compound; space group; case; theory; remark; result
Na2InAlS4(102); I-42m; from the bulk band edges; ML-r2SCAN; -; VBM depth below vacuum 5.90 eV
Ag2PdCr2O6; C2/m; -; ML-HSE06; -; predicted VBM–CBM gap 2.45 eV
Hf2Zn9CrCu15Au9; Pmm2; -; ML-r2SCAN; -; predicted VBM–CBM gap 0.00 eV
Ni6P6H6C23O30; P-43m; -; ML-r2SCAN; -; E_form -0.88 eV/atom
AlIn5Si5; I4/m; -; ML-r2SCAN; -; predicted VBM–CBM gap 0.00 eV
cubic ScAl3(100)/413 MAX phase AlTi4N3(0001); -; -; ML-r2SCAN+rVV10; this method failed a lab check; W_sep 4.10 J m⁻²
amorphous S-Ge-Te (17 at.% Ge and 16 at.% Te, balance S); -; -; ML-r2SCAN+rVV10; a learned potential made the glass; energy of formation ΔEf -0.08 eV/atom
ZrGe2 on AlGaN2(10-10); -; -; ML-r2SCAN with HSE06 band edges; this method failed a lab check; n-SBH 1.57 eV
SnNb on amorphous ZrO2; -; -; ML-r2SCAN; "a learned potential made the glass; this method failed a lab check"; effective work function of the metal on the dielectric 4.31 eV
PbMoO4; Pnna; -; an ML model of a calculation of effective masses (r2SCAN on HSE06's structure, without spin-orbit coupling); -; avg. mh* 2.21 mₑ
HfTaIn4Pt2; Fmmm; -; ML-r2SCAN; -; E_form -0.39 eV/atom
Ca2BaSn2; I41/amd; (001) surface; ML-RPBE; -; RPBE Ead(N2) 0.14 eV
TiH2 on H-terminated diamond(110); -; -; ML-r2SCAN with HSE06 band edges; this method failed a lab check; n-SBH 4.91 eV
Rb8CdCl4O5; P3; -; ML-r2SCAN+rVV10; -; effective hole mass 24.4 mₑ
Ga2Ag18Se9S3; R3; -; ML-HSE06; -; predicted VBM–CBM gap 1.01 eV
Al12V4CrRh7; Pm; -; ML-r2SCAN; -; Drude plasma frequency 2.01 eV
FrLi7Np2Pb6S14; Pbam; -; ML-r2SCAN; -; effective hole mass 2.58 mₑ
TiCu3Al(130); Cmcm; -; ML-r2SCAN; -; surface formation energy 1.89 J m⁻²
Y12AgV3O28; P2; -; ML-HSE06; -; predicted VBM–CBM gap 1.78 eV
AgAu6Te; P4/mmm; -; ML-r2SCAN; -; predicted VBM–CBM gap 0.00 eV
GdCu3O6; C2/m; -; ML-r2SCAN+U; -; B0 98 GPa
ZnNpO4; P2/c; neutral oxygen-site vacancy, O-rich; ML-r2SCAN; -; formation enthalpy 3.07 eV
Ba2SrHfNb4O16; I4122; -; ML-r2SCAN; -; predicted VBM–CBM gap 2.51 eV
CuCoSc2O5; P3m1; -; ML-r2SCAN+U and HSE06; -; static k value 14.1
Cs2PbMn3O8; R3m; -; ML-r2SCAN; -; conduction-band effective mass 3.5 mₑ
Hf2V3Fe3Mo4O22; C2/m; interstitial O; ML-r2SCAN with HSE06 band edges; further charges may be stable; (0/+1) CTL above the VBM 0.63 eV
YScCrInO6; P21; -; ML-r2SCAN+U; -; effective hole mass 5.5 mₑ
Ge3Mo2O9; P-1; -; ML-r2SCAN+U; -; B0 215 GPa
MnFeBe2; P4/mmm; -; ML-r2SCAN; -; Drude plasma frequency 5.38 eV
CdBe2O3; Cc; -; ML-r2SCAN+rVV10; -; direction-averaged phonon thermal conductivity of the isotopically pure crystal at 300 K from the Boltzmann transport equation with r2SCAN 12.0 W/mK
rock-salt HoS(100)/cubic GaN(110); -; -; ML-r2SCAN+rVV10; this method failed a lab check; W_sep 1.79 J m⁻²
Sr4Se3S(01-15); R-3m; -; ML-r2SCAN+rVV10; -; VBM depth below vacuum 4.66 eV